Learned estimates of DFT results for possibly hypothetical materials (not calculations):

When NaYC₂S₄ (P422) is calculated with ML-DFT (r2SCAN), the splitting of the top two valence bands is 0.000 eV.
When Ir₅V (Amm2) is calculated with ML-DFT (r2SCAN), the electrical resistivity times electron MFP is 8.7 ×10⁻¹⁶ Ω m².
When the Pb(111)/rutile-structured SnO₂(110) interface is calculated with ML-r2SCAN+rVV10 (remark: this method failed a lab check), the adhesion energy Wad (capped at twice the metal's surface energy) is 0.96 J/m2.
When Al₂PtPd₃Sc₂ (P3m1) is calculated with ML-DFT (r2SCAN), the VLT (10 nm film) is 42.2 %.
When Mg₃Sr₆Sb₂As₄ (R3) is calculated with ML-r2SCAN with spin–orbit coupling, the linear spin-splitting coefficient of the conduction band is 0.0862 eV Å.
We ran ML-r2SCAN+rVV10 on CsCl-type NdZn(111) with an orthorhombic YGe₃(010) overlayer and found that its contact potential difference Φ(YGe₃) − Φ(NdZn) is 1.84 eV.
When Th₃Cr₂Fe₃O₁₂ (Cc) is calculated with ML-r2SCAN+U, the energy offset of the next same-spin conduction band is 0.03 eV.
We ran ML-DFT (r2SCAN) on Sn₆NiCu (C2/m) and found that its imaginary dielectric function ε2 (interband only) at 3 eV is 13.2.
When Rh₂MgNd₂SO₁₀ (Pmn2₁) is calculated with ML-r2SCAN with spin–orbit coupling (remark: 4f levels left out), the band gap Eg including spin-orbit coupling (r2SCAN) is 1.36 eV.
When the Ni₅Ga₃/InGaP₂(110) interface is calculated with ML-r2SCAN with HSE06 band edges (remark: this method failed a lab check), the Schottky barrier Φp is 0.93 eV.
We ran ML-r2SCAN+rVV10 on Y₂Hf₂H₄WO₁₁F₂ (P1̄) and found that its cohesion energy is 6.24 eV per atom.
We ran ML-DFT (r2SCAN) on Al₂Au₇Ni₂ (C2/m) and found that its bare intraband plasma frequency ħω_p is 5.41 eV.
When H₂₀C₆NOF₂ (Pmmm) is calculated with ML-r2SCAN+rVV10, the splitting of the top two valence bands is 0.005 eV.
We ran ML-DFT (r2SCAN) on Ba3PdN (Pmma) and found that its density ρ is 5.54 g/cm3.
We ran ML-DFT (r2SCAN) on Pd₂BaGe (Cmcm) and found that its lowest plasmon energy is 10.4 eV.
When the interface of InP₀.₃₇₅As₀.₆₂₅ with Zn₀.₀₆₂₅Cd₀.₅₆₂₅Mg₀.₃₇₅S₀.₃₇₅Te₀.₆₂₅ (substrate: GaSb(001)) is calculated with ML-HSE06 with spin–orbit coupling, the estimated Eg(Zn₀.₀₆₂₅Cd₀.₅₆₂₅Mg₀.₃₇₅S₀.₃₇₅Te₀.₆₂₅) is 1.70 eV.